Surrogate-model predictions

Formula, Theory, Remark, Work of separation [J/m²]
R-3m KNdS2(10-14) on C2/m BaBiO3(111), estimated r2SCAN+rVV10, -, 1.1
La(001)/HfSi(210) (FeB structure), estimated r2SCAN+rVV10, "this method has passed no lab check, and failed one on pairs that react", 2.4
TiAl(001) on a WS2(0001) substrate, estimated r2SCAN+rVV10, this method failed a lab check: work of separation, 2.09
Cmcm ScSi(010) on Cmcm Ta3N5(001), estimated r2SCAN+rVV10, this method failed a lab check: work of separation, 2.5
Zr3Te(110) on a SrNbO3(101) substrate, estimated r2SCAN+rVV10, -, 2.97
PtSn(10-11) on an AlB2(10-12) substrate, estimated r2SCAN+rVV10, -, 2.78
HoRh(110) on a SrHg(111) substrate, estimated r2SCAN+rVV10, -, 1.79
P-6m2 MoP(0001) on Fm-3m Al(110), estimated r2SCAN+rVV10, -, 4.4
PrPt2(100) on a tetragonal BaTiO3(100) substrate, estimated r2SCAN+rVV10, this method failed a lab check: work of separation, 2.73
Rh2P(110) on a Ti2O3(01-12) substrate, estimated r2SCAN+rVV10, -, 1.99
I41/amd WB(001) on P21/c Co2Al9(001), estimated r2SCAN+rVV10, -, 4.13
Fm-3m VN(100) on P63/mmc Zr3Al3C5(0001), estimated r2SCAN+rVV10, -, 2.21